formula; symmetry; functional; effective mass of electrons [m_e]
ZnBaOTe; P3m1; ML-r2SCAN+rVV10; 0.21